Formula; Symmetry; Functional; Result
KIn(HPO3)2; P63mc; ML-r2SCAN+U and HSE06; low-frequency dielectric constant 6.17
PrCrGaPt3; I-4m2; ML-r2SCAN; modulus of rigidity 57 GPa